Learned estimates of DFT results (not calculations)

formula, space group, system, method, remark, result
O₅Sc₂Zn₂, Pca2₁, -, ML-DFT (r2SCAN), without LO-TO splitting, highest-frequency Γ mode without LO–TO splitting 667 cm-1
GeTa2O6, C2/c, "O migration by the vacancy mechanism, charge: -2, path: the easiest", ML-r²SCAN on a learned potential's paths, -, activation energy for migration 1.1 eV
CsLiMgO2, C2/c, -, ML-DFT (r2SCAN), -, effective mass of holes 4 mₑ
BaMnPtZn, P4̄, -, ML-DFT (r2SCAN), -, predicted Eg 0.0 eV
KAu3SnHg2Te6, R3, (01-15) surface, ML-r²SCAN+rVV10, -, γ_surf 0.3 J/m²
Al₂HfPd₄Y, P6̄m2, -, ML-DFT (r2SCAN), -, plasma frequency ωp 4.7 eV
Mg₂SiO₄ (dimagnesium silicate), Cmc2₁, lithium dopant on a magnesium site, ML-hybrid DFT (HSE06), further charges may be stable, (0/1−) level relative to the valence band maximum 0.7 eV
ZrCo4O8, C2/m, -, ML-r²SCAN+U, -, bulk elastic modulus 165 GPa
amorphous In13Ge9Sb5Se73, -, -, ML-DFT (r2SCAN), a learned potential made the glass, zero-frequency dielectric constant 14
Li4ZrTiO6, C2, "Li and Zr on each other's sites, charge: 0", ML-DFT (r2SCAN), -, total energy change on exchanging the positions of two nearby atoms 0.7 eV
Ge₂Mg₄Sr₃, C2/m, -, ML-DFT (r2SCAN), -, plasma frequency ωp 2.5 eV
a-(ZrO₂)₀.₉₀₇(Al₂O₃)₀.₀₃₈(Sc₂O₃)₀.₀₂₇(B₂O₃)₀.₀₂₇, -, -, ML-r²SCAN+rVV10, a learned potential made the glass, mass density ρm 5.2 g/cm^3